Estimated by a model fitted to DFT

{"formula": "4H-SiC", "sg": "P63mc", "case": "Si on C's site next to a vacancy of Si", "xc": "ML-HSE06", "pair binding energy (Si_C(0) + v_Si(-2) → Si_C–v_Si(-2)) [eV]": 2.52}